crystal & space group & case & theory & remark & result \\
\hline
Si$_{2}$BAs & I$\bar{4}$2d, tetragonal & Li interstitial (Li$_\text{i}$) & an ML model of the study of a defect (r2SCAN, against HSE06's band edges) & further charges may be stable & E$_{form}$ (mid-gap Fermi level, growth conditions favoring the defect) 1.0 eV \\
magnesium zinc sulfide (MgZnS$_{2}$) & Cm, monoclinic & (20$\bar{3}$) face & ML-r²SCAN & - & ionization energy 6.5 eV \\
RaTe$_{3}$O$_{7}$ & P6$_{3}$/m, hexagonal & - & ML-r²SCAN & - & ε$_{inf}$ 3.9 \\
Fm-3m NbN(100) on Fm-3m NaCl(100) & - & - & ML-r2SCAN+rVV10 with HSE06 band edges & this method failed a lab check & Schottky barrier to the conduction band 1.5 eV \\
EuNaP$_{2}$O$_{7}$ & P2$_{1}$/c, monoclinic & - & ML-r²SCAN & - & predicted VBM–CBM gap 0.5 eV \\
vanadium selenide (V$_{5}$Se$_{4}$) & I4/m, tetragonal & - & ML-r²SCAN & - & bulk elastic modulus 66 GPa \\
AgH$_{3}$C$_{5}$N$_{3}$Se & P$\bar{1}$, triclinic & - & ML-r²SCAN & - & low-frequency dielectric constant 5.0 \\
body-centered cubic elemental gallium & Im$\bar{3}$m, cubic & dilute solid solution of zinc & ML-r²SCAN & - & ΔH$_{sol}$ (elemental solute reference) 0.2 eV \\
palladium cadmium hydride (Pd$_{6}$Cd$_{2}$H) & Fm$\bar{3}$m, cubic & (100) face & ML-GGA-PBEsol & - & work function 4.8 eV \\
interface of β-Ga$_{2}$O$_{3}$ with β-Al$_{0.25}$In$_{0.5}$Ga$_{1.25}$O$_{3}$ grown on β-Al$_{0.25}$Ga$_{1.75}$O$_{3}$($\bar{2}$01) & - & - & an ML model of a dielectric-dependent hybrid+SOC & this method failed a lab check & valence band lineup (β-Ga$_{2}$O$_{3}$ measured from β-Al$_{0.25}$In$_{0.5}$Ga$_{1.25}$O$_{3}$) -0.4 eV \\
Zn in Ag at 800 K & - & - & ML-r²SCAN & - & free energy of grain boundary segregation -0.1 eV \\
zinc yttrium oxide (ZnY$_{2}$O$_{4}$) & Fd$\bar{3}$m, cubic & (100) face & ML-RPBE & - & CO adsorption energy (RPBE) -0.4 eV \\
NiN$_{4}$O$_{11}$ & P2$_{1}$/c, monoclinic & - & ML-r2SCAN+U and HSE06 & - & ε$_{inf}$ 2.5 \\
cesium rubidium thallium chloride (CsRbTl$_{2}$Cl$_{4}$) & P2/m, monoclinic & - & ML-r2SCAN+rVV10 & - & m$_{e}$* 0.6 m₀ \\
intermetallic Mg$_{2}$ZrIn$_{5}$ & I4/mmm, tetragonal & - & ML-GGA-PBEsol & - & heat of formation -0.2 eV atom⁻¹ \\
KYMgCdSe2S2 & R3m & (11-20) surface & ML-GGA-PBEsol & - & surface formation energy 0.6 J m-2 \\